Machine-learning estimates, not calculations

compound & method & remark & result \\
\hline
rhombohedral InF$_3$(0001) on α-Cr$_2$O$_3$(0001) & ML-estimated r2SCAN+rVV10 & - & ideal work of separation (W$_{sep}$) 1.4 J/m2 \\
rutile RuO$_2$(110) on L12 Ni$_3$Si(110) & ML-estimated r2SCAN+rVV10 & - & ideal work of separation (W$_{sep}$) 2.7 J/m2 \\
cubic ZrRh$_3$(100) on fluorite-type NiSi$_2$(110) & ML-estimated r2SCAN+rVV10 & - & ideal work of separation (W$_{sep}$) 4.5 J/m2 \\
Au(001) bonded to HfSi(210) (FeB structure) & ML-estimated r2SCAN+rVV10 & this method has passed no lab check, and failed one on pairs that react & separation work 2.8 J/m2 \\
orthorhombic Pd$_3$Te$_2$(110) on orthorhombic Ni$_3$B(010) & ML-estimated r2SCAN+rVV10 & - & ideal work of separation (W$_{sep}$) 3.1 J/m2 \\
P-31m CaSb2O6(10-12) on R-3m NaN3(01-12) & ML-estimated r2SCAN+rVV10 & - & ideal work of separation (W$_{sep}$) 0.7 J/m2 \\
I41/amd WB(001) on R-3c Zr3O(11-23) & ML-estimated r2SCAN+rVV10 & - & ideal work of separation (W$_{sep}$) 4.5 J/m2 \\
bcc W(100) on hexagonal Mg(0001) & ML-estimated r2SCAN+rVV10 & - & ideal work of separation (W$_{sep}$) 3 J/m2 \\
L10 NbIr(101) on tetragonal W$_5$Si$_3$(110) & ML-estimated r2SCAN+rVV10 & - & ideal work of separation (W$_{sep}$) 4.8 J/m2 \\
tetragonal Ir$_3$Si(001) on c-BN(110) & ML-estimated r2SCAN+rVV10 & this method failed a lab check: work of separation & ideal work of separation (W$_{sep}$) 2.2 J/m2 \\
tetragonal InBi(001) on cubic ScPt(110) & ML-estimated r2SCAN+rVV10 & - & ideal work of separation (W$_{sep}$) 1.1 J/m2 \\
CaCu5-type ThIr$_5$(11-21) on fcc Ag(100) & ML-estimated r2SCAN+rVV10 & - & ideal work of separation (W$_{sep}$) 2.8 J/m2 \\
rhombohedral PdCoO$_2$(0001) on rhombohedral CuAlO$_2$(11-20) & ML-estimated r2SCAN+rVV10 & this method failed a lab check: work of separation & ideal work of separation (W$_{sep}$) 2.3 J/m2 \\
cubic Sr$_3$SnO(100) on WC-type MoP(10-10) & ML-estimated r2SCAN+rVV10 & - & ideal work of separation (W$_{sep}$) 2.2 J/m2 \\
cubic BaSe(100) on tetragonal Rb$_2$HgO$_2$(001) & ML-estimated r2SCAN+rVV10 & - & ideal work of separation (W$_{sep}$) 0.2 J/m2 \\
cubic CdS(111)A on β-PbF$_2$(111) & ML-estimated r2SCAN+rVV10 & - & ideal work of separation (W$_{sep}$) 0.7 J/m2 \\
orthorhombic RuSb$_2$(010) on rhombohedral MgAl$_2$Se$_4$(0001) & ML-estimated r2SCAN+rVV10 & - & ideal work of separation (W$_{sep}$) 0.3 J/m2 \\
rhombohedral MgPdF$_6$(01-12) on monoclinic LuNbO$_4$(010) & ML-estimated r2SCAN+rVV10 & - & ideal work of separation (W$_{sep}$) 0.8 J/m2 \\
Cu(001) bonded to VSi$_2$(0001) (C40 structure) & ML-estimated r2SCAN+rVV10 & this method has passed no lab check, and failed one on pairs that react & separation work 3.4 J/m2 \\
Be(0001) bonded to ZnTiO$_3$(0001) (ilmenite structure) & ML-estimated r2SCAN+rVV10 & this method failed a lab check: a work of adhesion's change between two substrates & separation work 1.1 J/m2 \\
Pnma SnSe(100) on P-3m1 MgCl2(0001) & ML-estimated r2SCAN+rVV10 & - & ideal work of separation (W$_{sep}$) 0.2 J/m2 \\
tetragonal BaTiO$_3$(100) on orthorhombic KO(110) & ML-estimated r2SCAN+rVV10 & - & ideal work of separation (W$_{sep}$) 1.4 J/m2 \\
pyrite-type PdSb$_2$(111) on trigonal BaMg$_2$As$_2$(0001) & ML-estimated r2SCAN+rVV10 & this method failed a lab check: work of separation & ideal work of separation (W$_{sep}$) 1.8 J/m2 \\
hexagonal Be(10-10) on monoclinic YTaO$_4$(11-1) & ML-estimated r2SCAN+rVV10 & this method failed a lab check: work of separation & ideal work of separation (W$_{sep}$) 1.3 J/m2 \\
bcc Cs(110) on orthorhombic LaGaO$_3$(100) & ML-estimated r2SCAN+rVV10 & this method failed a lab check: work of separation & ideal work of separation (W$_{sep}$) 0.6 J/m2 \\
orthorhombic Rh$_2$S$_3$(010) on orthorhombic InOF(101) & ML-estimated r2SCAN+rVV10 & - & ideal work of separation (W$_{sep}$) 1 J/m2 \\
B2 TiRe(100) on orthorhombic VB(010) & ML-estimated r2SCAN+rVV10 & - & ideal work of separation (W$_{sep}$) 9.2 J/m2 \\
fcc Au(110) on δ-NbN(100) & ML-estimated r2SCAN+rVV10 & - & ideal work of separation (W$_{sep}$) 1.8 J/m2 \\
C15 HfMo$_2$(111) on 413 MAX phase AlTi$_4$N$_3$(0001) & ML-estimated r2SCAN+rVV10 & - & ideal work of separation (W$_{sep}$) 5.8 J/m2 \\
antifluorite Ir$_2$P(100) on cubic ZnGa$_2$O$_4$(100) & ML-estimated r2SCAN+rVV10 & this method failed a lab check: work of separation & ideal work of separation (W$_{sep}$) 2.2 J/m2 \\
TiAl(101) bonded to ZrSi(210) (FeB structure) & ML-estimated r2SCAN+rVV10 & this method has passed no lab check, and failed one on pairs that react & separation work 3.1 J/m2 \\
tetragonal SrWO$_4$(001) on hexagonal GaN(11-20) & ML-estimated r2SCAN+rVV10 & - & ideal work of separation (W$_{sep}$) 1.6 J/m2 \\